Estimates, from a fitted model

Table. ML-estimated dielectric constant.
Mn7Al2B6O19 = 10.0
trigonal CaNAsO5 (P3121) = 8.1
LiAl(SiS3)2 = 7.8
Bi2NiPbO6 = 34.4
Al0.45In0.55N = 10.4
Ca5Nb2As2O15 = 12.5
Ca5Ta2Nb2O15 = 34.0
Li3TaB0.057Bi0.019O4.115 = 17.0
SmScS3 = 21.4
Ba2NdCrIr2O9 = 19.1
TmNbO4 (thulium orthoniobate) = 18.2
FBr = 4.59
ScNbFe2O6 = 21.3
BaMg(GeO3)2 = 9.3
CuNiO2 = 10.6
SrV2PtO8 = 10.2